ML-r²SCAN predicts that an In$_{3}$Zr gate electrode on amorphous Al$_{2}$O$_{3}$, with 2 O/nm² at the interface (remark: a learned potential made the glass; this method failed a lab check) has an effective work function of 4.28 eV.
ML-r²SCAN predicts that a crystalline Ni$_{3}$W gate electrode on amorphous HfO$_{2}$ (remark: a learned potential made the glass; this method failed a lab check) has an effective work function of 4.30 eV.